Surrogate-model predictions

MgO, vacancy-assisted P on O sites (with V_O) with charge -1, rock-salt
functional: ML-predicted r2SCAN
migration barrier: 4.95 eV

TiO2, -3 state of Ta_Ti bound to a nearest-neighbour Ti vacancy, rutile
functional: surrogate r2SCAN
migration barrier: 2.41 eV

Y2O3 [Ia-3], As interstitial carrying total charge +1, bixbyite
functional: surrogate r2SCAN
hopping barrier for long-range diffusion: 1.06 eV

GaSb [F-43m], Re hopping via vacancies, zinc-blende, on Ga's site, paired with a vacancy of Ga, charge -2
functional: ML-r2SCAN
migration barrier: 1.84 eV

GeO2 [P3121], vacancy-assisted C on O sites (with V_O), q = 0, α-quartz
functional: ML-r2SCAN
migration energy: 3.1 eV

SnO [P4/nmm], interstitial Fe diffusion, tetragonal, charge +2
functional: estimated r2SCAN
migration barrier: 0.67 eV

SiC [P63mc], rhenium hopping via vacancies, 4H, on C's site, paired with a vacancy of C, charge +1
functional: ML-predicted r2SCAN
migration barrier: 5.33 eV

NiSi, vacancy-mediated Al_Si (V_Si partner), orthorhombic
functional: surrogate r2SCAN
rate-limiting migration barrier: 1.67 eV